These calculated values have been blurred a little, so none is exact

approximate HSE06 gives interstitial Br carrying total charge +1 in In0.5Ga0.5As, with In and Ga in alternate (001) planes (the real alloy is mostly random) a rate-limiting migration barrier (within the (0 0 1) plane) of 1.23 eV.
approximate r2SCAN predicts that interstitial Cu atoms in the +1 charge state in zinc-blende CdTe has a kinetic barrier to long-range diffusion (in all three dimensions) of 0.84 eV.
approximate r2SCAN predicts that Au_int with charge -1 in Si3N4 (β-phase) has a migration enthalpy (along [0 0 1]) of 0.35 eV.
approximate HSE06 predicts that a complex of F substituting for S and a F atom occupying a S site in 2H-MoS2 (space group P63/mmc) has a binding energy (positive if they attract) (F_S(0) + F_S(+1) → F_S–F_S(+1)) of 0.27 eV.